Machine-learning estimates, not calculations

We ran surrogate r2SCAN+rVV10 on R-3m Sb(0001) on Pbam Bi2Al4O9(010) (remark: this method failed a lab check: work of separation) and found that its work of separation is 0.18 J/m².
When cubic Pt (100) on top of rhombohedral PtTe (0001) is calculated with surrogate r2SCAN+rVV10, the work of separation is 2.32 J/m².
When hexagonal Sc2O2S (0001) on top of cubic Cs2GeF6 (111) is calculated with surrogate r2SCAN+rVV10, the work of separation is 0.23 J/m².
When the Al (001)/W-terminated WC (0001) (tungsten carbide structure) interface is calculated with surrogate r2SCAN+rVV10 (remark: this method has passed no lab check, and failed one on pairs that react), the work of separation is 4.21 J/m².
We ran surrogate r2SCAN+rVV10 on cubic Pt (111) on top of cubic RaF2 (111) (remark: this method failed a lab check: work of separation) and found that its work of separation is 1.75 J/m².
When tetragonal Zr5Te4 (110) on top of tetragonal AlGaAs2 (100) [zincblende (110)] is calculated with surrogate r2SCAN+rVV10 (remark: this method failed a lab check: work of separation), the work of separation is 0.67 J/m².
When cubic ThN (100) on top of cubic Ca2Nb2O7 (110) is calculated with surrogate r2SCAN+rVV10 (remark: this method failed a lab check: work of separation), the work of separation is 1.77 J/m².
When tetragonal PbBrF (001) on top of cubic PbSe (110) is calculated with surrogate r2SCAN+rVV10, the work of separation is 0.33 J/m².
We ran surrogate r2SCAN+rVV10 on I-42d AgAlSe2(110) on P21/c Ba3As14(010) and found that its work of separation is 0.58 J/m².
We ran surrogate r2SCAN+rVV10 on rhombohedral Ni3Se2 (10-11) on top of tetragonal Sn (110) and found that its work of separation is 1.16 J/m².
We ran surrogate r2SCAN+rVV10 on the Ba (110)/Ti-terminated Ti3AlC2 (0001) (312 MAX structure) interface (remark: this method has passed no lab check, and failed one on pairs that react) and found that its work of separation is 1.71 J/m².
We ran surrogate r2SCAN+rVV10 on orthorhombic Nb3B4 (001) on top of cubic Mo (110) and found that its work of separation is 4.71 J/m².